{"formula": "orthorhombic F₅Li₂Sc", "sg": "Cmcm", "xc": "ML-DFT (r2SCAN)", "CBM effective mass [m_e]": 9.4}
{"formula": "rhombohedral Bi₂N₂O₄SiTi", "sg": "R3m", "xc": "ML-DFT (r2SCAN)", "CBM effective mass [m_e]": 0.65}
{"formula": "monoclinic BeK₉Rb₂S₁₄V₃", "sg": "C2/m", "xc": "ML-r2SCAN+rVV10", "CBM effective mass [m_e]": 6.4}
{"formula": "triclinic C₆H₈As₂O₂S", "sg": "P-1", "xc": "ML-r2SCAN+rVV10", "CBM effective mass [m_e]": 3.0}
{"formula": "trigonal MoNi₃O₆", "sg": "P-3m1", "xc": "ML-r2SCAN+U", "CBM effective mass [m_e]": 3.3}
{"formula": "trigonal Br₆KPaRb", "sg": "P-31c", "xc": "ML-r2SCAN+rVV10", "CBM effective mass [m_e]": 38}
{"formula": "monoclinic CsMnF₄·2H₂O", "sg": "C2/c", "xc": "ML-r2SCAN+U", "CBM effective mass [m_e]": 22.6}
{"formula": "monoclinic Ca₂Cl₅In", "sg": "P2₁/c", "xc": "ML-r2SCAN+rVV10", "CBM effective mass [m_e]": 1.47}